Neural-network predictions for possibly hypothetical materials (not simulated directly):

ML-r2SCAN run on Y9GaNi3Ge2Pd13 (Pm), (110) surface finished: surface energy = 1.3 J/m²